# Machine-learning estimates for possibly hypothetical materials (not calculations)

With ML-r²SCAN+rVV10, we obtain for rhombohedral Sr$_7$Ta$_6$O$_{21}$ (0001) (R$\bar{3}$) a WF of 2.28 eV.

Calculations on a-Zr$_{0.54}$Bi$_{0.32}$Pb$_{0.09}$W$_{0.05}$O$_{1.8}$ with ML-r²SCAN with HSE06's shift (remark: a learned potential made the glass; this method failed a lab check) yield a predicted optical band gap (Tauc) of 3.63 eV.